Rough figures, taken from calculations and perturbed at random

We ran approximate HSE06 on the Ba_Hf-N_O complex in m-HfO2 and found that its ε(+2/-1) measured down from the conduction band edge is 3.86 eV.
When the interstitial Mo atom in the +3 charge state in ZnO (wurtzite, unpaired electrons: 3) is calculated with approximate HSE06 (remark: In r2SCAN a form with the displaced host atom further from the guest, or the host further rearranged, lies up to 0.2 eV below the lowest compact form), the migration barrier (within the (0 0 1) plane) is 1.1 eV.
When N on the O site paired with substitutional Ti on the Ga sublattice in monoclinic Ga2O3 is calculated with approximate HSE06 (remark: N_O–Ti_Ga(+4) may not be converged), the binding energy of the pair in charge state +4 is -1.56 eV.
We ran approximate HSE06 on the Te_Si substitutional defect paired with substitutional Bi on the Si site at nearest-neighbour distance in silicon and found that its ε(+3/+1) above the valence band maximum is 0.01 eV.